compound, space group, system, method, remark, result
Bi8AlY5Ca5As, Imm2, -, ML-r2SCAN, -, shear elastic modulus 28.7 GPa
Pb3Pd5In9Cr15, P4/mmm, "Pd and Pb on each other's sites, charge: 0", ML-r2SCAN, -, ΔE for site exchange of a nearby atom pair 0.75 eV
interface between amorphous La0.6Al0.4O1.5 and SiGe, -, -, ML-r2SCAN with hybrid band edges, a learned potential made the glass; this method failed a lab check, conduction-band offset ΔE_c (La0.6Al0.4O1.5 relative to SiGe) 2.40 eV
Dy/β-Ga2O3(100) Schottky junction, -, -, ML-r2SCAN, -, specific interface energy γ_i -6.87 J/m2